Estimated by a model fitted to DFT

Within surrogate HSE06, a B–Mg defect pair (B(Hf)–Mg(Hf)) in monoclinic hafnium oxide [#14] is found to have a binding energy for B(Hf)^0 + Mg(Hf)^0 -> (B(Hf)–Mg(Hf))^0 (isolated defects minus complex) of 1.37 eV. Within estimated HSE06, Y on Ga's site next to a vacancy of Ga in zinc-blende GaAs [F-43m] (remark: shallow levels aren't counted) is found to have an acceptor ionization energy (-/0) of 0.24 eV. Within surrogate HSE06, S on O's site next to Ta on Zr's site in monoclinic ZrO2 [P21/c] is found to have a binding energy for neutral defects (isolated defects minus complex) of 0.28 eV. A Mo–N defect pair (Mo(Ga)–N(i)) in wurtzite gallium nitride [#186] was studied in ML-estimated HSE06, where its binding energy for Mo(Ga)^0 + N(i)^- -> (Mo(Ga)–N(i))^- (isolated defects minus complex) equals 1.51 eV.